props['Ti₀.₉Sc₀.₁IrBi']['ML-estimated band-gap energy'] = '0.60 electronvolts'

props['AsBrSe']['ML-estimated band-gap energy'] = '2.35 electronvolts'